Machine-learning estimates, not calculations

crystal	space group	system	functional	migration barrier [eV]
bulk 2H-MoS2	-	Ca hopping between interstitial positions, +2 charge state	estimated r2SCAN	1.41
cuprite Cu2O	-	N hopping between interstitial positions, +3 charge state	ML-HSE06	0.88
tetragonal ZrO2	-	diffusion of the In_Zr-v_Zr complex, -5 charge state	estimated HSE06	2.75
zinc-blende ZnTe	-	diffusion of the S_Te-v_Te complex, neutral	ML-predicted r2SCAN	1.93
AlAs	F-43m	Co migration by the interstitial mechanism, zinc-blende, charge +3	ML-r2SCAN	1.27
ordered ferroelectric Hf0.5Zr0.5O2	-	Te hopping between interstitial positions, +6 charge state	ML-estimated r2SCAN	2.75
rock-salt TiC	-	diffusion of the Ta_C-v_C complex	ML-r2SCAN	5.4
SnO	P4/nmm	C migration by the interstitial mechanism, tetragonal, charge +2	surrogate HSE06	1.14
C54 TiSi2	-	diffusion of the Ta_Si-v_Si complex	surrogate r2SCAN	1.62
diamond-cubic C	-	Zn hopping between interstitial positions, +2 charge state	surrogate r2SCAN	2.07
zinc-blende ZnSe	-	Mo hopping between interstitial positions, +2 charge state	ML-predicted r2SCAN	1.05
Y2O3	Ia-3	K migration by the vacancy mechanism, bixbyite, on Y's site, paired with a vacancy of Y, charge -5	ML-predicted r2SCAN	2.51
In2O3	Ia-3	Ta migration by the vacancy mechanism, bixbyite, on In's site, paired with a vacancy of In, charge -3	ML-predicted r2SCAN	2.87
ZrSiO4	I41/amd	In migration by the interstitial mechanism, zircon-type, charge +1	ML-predicted r2SCAN	0.24
zinc-blende CdTe	-	diffusion of the N_Te-v_Te complex, +2 charge state	ML-r2SCAN	1.42
rock-salt TiN	-	He hopping between interstitial positions	surrogate r2SCAN	0.89
anatase TiO2	-	diffusion of the Fe_Ti-v_Ti complex, -5 charge state	ML-r2SCAN	2.06
SiC	P63mc	Mo migration by the interstitial mechanism, 4H, charge +3	estimated HSE06	3.09
HfO2	Pca21	Au migration by the interstitial mechanism, polar orthorhombic, charge +1	estimated r2SCAN	1.2
diamond-cubic Si	-	Ta hopping between interstitial positions, +3 charge state	surrogate HSE06	1.96
Si3N4	P63/m	Zr migration by the interstitial mechanism, β-phase, charge +1	surrogate r2SCAN	0.97
orthorhombic YF3	-	Sn hopping between interstitial positions, neutral	ML-r2SCAN	0.75
MgO	Fm-3m	Ag migration by the interstitial mechanism, rock-salt, charge +2	ML-r2SCAN	0.79
bulk 2H-WSe2	-	Nb hopping between interstitial positions, +3 charge state	ML-r2SCAN	1.61